ML estimates for materials that may not exist:

SrCrO3 (Pnma)
functional: ML-hybrid DFT (HSE06)
estimated bandgap energy: 2.11 eV

(01-12)-oriented Sr8Ca18HgS27 surface (R-3m)
functional: ML-DFT (r2SCAN)
valence band maximum below the vacuum level: 4.77 eV

Sr3MgGa (Cmcm)
functional: ML-DFT (r2SCAN)
Drude plasma energy ħΩ_p: 2.65 eV

(101)-oriented manganese(II) orthogermanate surface (Pnma), from the bulk band edges
functional: ML-hybrid DFT (HSE06)
valence band maximum below the vacuum level: 5.37 eV

KDyTe2 (R-3m), interstitial Dy
functional: ML-r²SCAN with HSE06 band edges
remark: further charges may be stable; 4f levels left out
(0/1+) thermodynamic transition level above the valence band edge: 1.84 eV

PrCoCd (Cmcm), (170) surface
functional: ML-DFT (r2SCAN)
surface energy σ: 0.97 J m-2

(Li3O)Br·Li2O (P21/c)
functional: ML-hybrid DFT (HSE06)
estimated bandgap energy: 5.68 eV

aluminum trifluoride (Cmcm)
functional: ML-DFT (r2SCAN)
remark: without LO-TO splitting
maximum zone-center phonon frequency (no LO-TO splitting): 722 cm⁻¹

Al2Te2Se (Cmc21), (150) surface
functional: an ML model of the study of adsorption in HSE06+D4 (starting from r²SCAN+rVV10's structures)
adsorption energy of oxygen from HSE06 with the D4 dispersion correction: 0.22 eV

AlIrY2 (Cmcm)
functional: ML-DFT (r2SCAN)
electrical resistivity at 300 K: 66 micro-ohm cm

Ga2Mg (C2/m)
functional: ML-DFT (r2SCAN)
Drude plasma energy ħΩ_p: 7.82 eV

ZrNi15Zn4 (P4/mmm)
functional: ML-DFT (r2SCAN)
estimated bandgap energy: 0.00 eV

AgHf14ZrO32 (P21/c)
functional: ML-DFT (r2SCAN)
estimated bandgap energy: 0.62 eV

N-terminated diamond (111) contacted by ZrNi2Si2
functional: ML-r²SCAN with HSE06 band edges
remark: this method failed a lab check
n-type SBH: 1.13 eV

Y3BiSe2 (P-3m1)
functional: ML-r²SCAN+rVV10
bulk modulus B_0: 75 GPa

Ag6Zn5Al (Cmmm), (021) surface
functional: ML-RPBE
RPBE E_ad(OH): -0.41 eV

barium acetylide (Cmce)
functional: ML-r²SCANh
remark: without LO-TO splitting
maximum zone-center phonon frequency (no LO-TO splitting): 1958 cm⁻¹

Ba3SnO4 (Pmn21), Sr_Ba defect
functional: an ML model of the study of a defect (r²SCAN, against HSE06's band edges, with one trapped carrier's self-interaction removed)
remark: further charges may be stable
defect formation energy E_f (E_F at midgap, most favorable chemical potentials): 0.06 eV

LaNbO4 (110) contacted by Ca (110), coincidence cell 3
functional: ML-r²SCAN+rVV10 with HSE06 band edges
remark: this method failed a lab check
n-type SBH: 0.49 eV

La2ScAl (P4/mmm)
functional: ML-DFT (r2SCAN)
bulk modulus B_0: 42.7 GPa

Rb4Na3Ag4O18F3 (P-6m2)
functional: ML-DFT (r2SCAN)
formation energy from the elements: -0.89 eV per atom

Li3Y4Zn4H9Se10S6 (C2/m)
functional: ML-r²SCAN+rVV10
remark: without LO-TO splitting
maximum zone-center phonon frequency (no LO-TO splitting): 2800 cm⁻¹

(110)-oriented ordered In0.7Ga0.3 surface (P-1)
functional: ML-DFT (PBEsol)
vacuum work function: 4.03 eV

Zr2AuN (Cmcm)
functional: ML-DFT (r2SCAN)
formation energy from the elements: -1.29 eV per atom

scandium pyrosilicate (Fd-3m), Cl_O defect, in the growth that favours it most
functional: ML-r²SCAN with HSE06 band edges
remark: further charges may be stable
defect formation energy with E_F halfway between the VBM and CBM: 3.06 eV

magnesium difluoride (Pbcn), In_Mg defect, in the growth that favours it most
functional: ML-r²SCAN with HSE06 band edges
remark: further charges may be stable
defect formation energy with E_F halfway between the VBM and CBM: -0.24 eV

RhPt2Al4 (R-3m)
functional: ML-DFT (r2SCAN)
Drude plasma energy ħΩ_p: 5.25 eV

Cu3Ru deposited on amorphous Al2O3
functional: ML-DFT (r2SCAN)
remark: a learned potential made the glass
unrelaxed work of separation: 1.17 J m-2

Li8N2Po (I41md)
functional: ML-DFT (r2SCAN)
estimated bandgap energy: 2.47 eV

ordered MnSe0.2Te0.8 (Ama2)
functional: ML-DFT (r2SCAN)
bulk modulus B_0: 30.0 GPa

C32H32N2O4Zn (C2)
functional: ML-r²SCAN+rVV10
estimated bandgap energy: 3.23 eV

cobalt(II) chromate (Cmcm)
functional: ML-r²SCAN+U
direction-averaged coefficient of linear thermal expansion (CLTE) at 300 K: 10.0 ppm/K